These calculated values have been blurred a little, so none is exact.

As for a vacancy–iron defect pair (VGa–FeGa) in wurtzite gallium(III) nitride (P6_3mc, hexagonal), the transition level above valence band (0/-1) with approximate hybrid DFT (HSE06) comes out at about 1.5 eV.
For the transition level above valence band (+3/+2) of W on Hf's site next to a vacancy of O in HfZrO4 (Pc, an ordered alloy), approximate DFT (r2SCAN) yields about 1.67 eV.
Approximate PBE0 predicts the transition level above valence band (+1/0) for a vacancy–titanium defect pair (VO–TiHf) in monoclinic hafnium dioxide to be about 4.4 eV.
With the approximate DFT (r2SCAN) functional, the transition level above valence band (+1/0) for an oxygen–germanium defect pair (OC–GeSi) in 4H-silicon carbide (P6_3mc, hexagonal) works out to 1.46 eV.
For C on O's site next to Y on Zr's site in HfZrO4 (Pc, an ordered alloy), the approximate hybrid DFT (HSE06) transition level above valence band (+1/-1) is about 3.35 eV.
The approximate hybrid DFT (HSE06) result for the transition level above valence band (-3/-4) of a nitrogen–tantalum defect pair (N_i–Ta_Hf) in monoclinic hafnium dioxide (remark: Ta_Hf–N_i can rearrange into a lower defect) is 5.8 eV.
For a vacancy–fluorine defect pair (VGa–FO) in monoclinic gallia, the transition level above valence band (+1/0) expected from approximate hybrid DFT (HSE06) is about 1.1 eV.
Next is a zirconium–fluorine defect pair (ZrLa–FO) in A-type lanthanum(III) oxide, where approximate PBE0 puts the transition level above valence band (0/-1) at 5.94 eV.
Estimated transition level above valence band (-1/-2) for a niobium–nitrogen defect pair (NbW–NS) in 2H-tungsten disulphide (P6_3/mmc, hexagonal) (approximate DFT (r2SCAN)): about 0.91 eV.
In approximate DFT (r2SCAN), the transition level above valence band (+1/0) associated with a vacancy–manganese defect pair (VGa–MnGa) in hexagonal gallium(III) nitride is about 0.4 eV.
We report the approximate hybrid DFT (HSE06) transition level above valence band (+3/+2) for a tungsten–hafnium defect pair (WIn–HfIn) in monoclinic IGZO (P2/m, monoclinic, ordered alloy phase) as about 1.73 eV.
If you need the transition level above valence band (0/-2) for a vacancy–titanium defect pair (VGa–TiGa) in β-gallia, approximate hybrid DFT (HSE06) gives about 1.64 eV.
Modelling Al on C's site next to Si on C's site in C (Fd-3m) with approximate hybrid DFT (HSE06), one finds that the transition level above valence band (0/-1) is 3.1 eV.
The approximate DFT (r2SCAN) number for the transition level above valence band (-3/-5) of a vacancy–fluorine defect pair (VHf–FO) in hafnon (hafnium orthosilicate) (remark: F_O–v_Hf(-5) has rearranged away from the named sites; the host may rearrange around F_O–v_Hf(-5); F_O–v_Hf(-5) may not be converged) is 5.9 eV.
Evaluating the transition level above valence band (+2/0) for a missing oxygen atom (VO) in zircon-type hafnium orthosilicate with approximate hybrid DFT (HSE06) gives 3.0 eV.
Estimated transition level above valence band (+2/0) for a sulfur–aluminum defect pair (SO–AlGa) in β-gallia (C2/m, monoclinic) (approximate DFT (r2SCAN)): about 0.94 eV.
